Neural-network predictions for known or invented materials (not calculations)

With ML-HSE06, we obtain for Mg0.62Si0.38O0.69N0.46 glass (remark: a learned potential made the glass) an estimated gap with tail states of 3.76 eV. Calculations on Ga8Te92 glass with ML-r²SCAN+D3 (remark: a learned potential made the glass) yield an estimated gap without tail states of 0.85 eV. Calculations on SrSn0.5Hf0.5O3/PbTi0.5Hf0.5O3, strained to Sr0.5Pb0.5Hf0.5Sn0.5O3 (001) with an ML model of a dielectric-dependent hybrid+SOC (remark: this method failed a lab check) yield an electron barrier from the first layer into the second of -1.99 eV. With ML-HSE06, we obtain for a lithium atom occupying a zinc lattice site in Zn2SiO4 (Pnma, no. 62) (remark: further charges may be stable) a transition level above valence band (0/-1) of 0.71 eV. Calculations on In3PdSe2(211) surface (I4/mmm, no. 139) with ML-r²SCAN+rVV10 yield a surface energy of 0.58 J/m2. Calculations on the (10-11) surface of AgInSe2 (P-3m1) (from the bulk band edges) with ML-HSE06 yield an ionization energy of 5.70 eV. Calculations on the (001) surface of Sr4Ir3O10 (I4/mmm) with ML-r²SCAN yield a surface energy of 0.68 J/m2. With ML-r²SCAN, we obtain for CsInSiO4 (R3) (remark: without LO-TO splitting) a top optical phonon of 1011 cm-1. With ML-r²SCAN, we obtain for IrO3Sn (C2/m, no. 12) a plasma frequency of 2.10 eV. With ML-r²SCAN, we obtain for the (201) surface of TiRu7 (P4/mmm) a work function of 4.67 eV. With ML-HSE06, we obtain for Ag3RuCl6 (P21/c) an estimated band gap of 1.71 eV. Calculations on monolayer MoSSe (S side down) in contact with ZrC(100) with ML-r²SCAN+rVV10 with HSE06 band edges (remark: this method failed a lab check) yield an electron barrier of 0.13 eV.